Estimated by a model fitted to DFT

{"compound": "polar orthorhombic HfO2", "space_group": "Pca21", "system": "Sc at a site normally held by Hf in the first coordination shell of the Be_i defect", "method": "ML-predicted HSE06", "remark": "shallow levels aren't counted", "+1/-1 level, VBM-referenced [eV]": 4.61}